Estimates for ideal, clean interfaces

Compound; Functional; Remark; Work of separation W_sep [J m⁻²]
P63/mmc Pm(0001) on R-3m BaTiF6(11-20); ML-predicted r2SCAN+rVV10; this method failed a lab check: work of separation; 1.61
Fm-3m Au(100) on Fm-3m LaH2(110); ML-predicted r2SCAN+rVV10; -; 1.98